Estimates, from a fitted model

Columns: ML-estimated Debye temperature [kelvin]; ML-estimated rigidity modulus [GPa]; ML-estimated thermal expansion coefficient [10⁻⁶/K]; ML-estimated incompressibility [GPa]; ML-estimated volume per atom [Å³]
Mg1 O5 Sc2 Sr1 | 570, 80, 11, 137, 12.22
Al13 Co4 La3 | 440, 64, 13, 96, 17.27
Ca$_{0.22}$Sr$_{0.78}$Pd$_3$P | 230, 42, 14, 110, 17.61
Ir$_{0.9}$Sb$_{0.84}$Se$_{0.9}$Te$_{0.1}$ | 300, 77, 7.5, 144, 19.89
LaCu$_{0.4}$Te$_{0.5}$S$_{1.5}$ | 260, 31, 13, 62, 24.0
Lu$_4$B$_3$C$_{3.2}$N$_{0.8}$ | 410, 90, 7.8, 149, 12.57
FeCo1.98Os0.02B2 | 570, 110, 10, 251, 8.67
Cs4ZnCr2 | 83, 3.1, 38, 6.9, 51.2
Zr$_2$Ni$_{0.57}$Fe$_{0.43}$ | 230, 26, 12, 103, 18.73
Al2 Ce4 Hg5 O14 | 290, 44, 10, 117, 14.43
Bi2 Ge1 Te5 | 160, 18, 17, 35.4, 31.2
La$_{2.2}$Gd$_{0.8}$Ni$_{1.89}$Sn$_7$ | 240, 37, 14, 75, 24.2
GdB2Si2 | 510, 90, 8, 125, 13.88
Co4 Rh1 Tb1 | 330, 57, 11, 146, 14.39
LaFe$_{0.3}$V$_{0.7}$AsO$_{0.85}$ | 280, 46, 14, 89, 17.94
N4 Sb1 | 240, 16, 22, 20.2, 15.68
Co$_{0.8}$Ru$_{1.2}$CrGa | 400, 90, 11, 215, 12.95
Cl2 Cu7 O15 Sr9 | 380, 49, 15, 92, 14.92
Fe3Sn2Se2 | 240, 30, 17, 64, 18.00
Ag3 Ga2 La1 | 230, 29, 17, 78, 20.0
Ce3P | 190, 27, 14, 42.1, 27.2
Fe$_{0.78}$Rh$_{1.22}$ | 400, 90, 10, 204, 13.42
Hf1 Si1 W1 | 370, 120, 6.7, 206, 16.27
Ge3 Mg1 | 310, 35, 15, 60, 20.0
Ge1 Ni6 W6 | 390, 120, 7.8, 292, 13.04
C1 Sn1 Ta2 (P6$_3$/mmc) | 300, 90, 8, 205, 15.33
NbNi$_2$Ga$_{0.92}$O$_{0.08}$ | 240, 46, 13, 176, 13.14
As1 Ru2 | 330, 76, 10, 219, 14.13
Nb$_3$Ga$_{0.4}$Sb$_{0.6}$ | 320, 79, 8, 176, 17.95
Ba2 Ge1 O4 | 310, 34, 14, 74, 17.03
Ga4 Se3 | 250, 25, 14, 40.5, 23.0
Au3 B1 Li2 | 200, 27, 19, 98, 14.39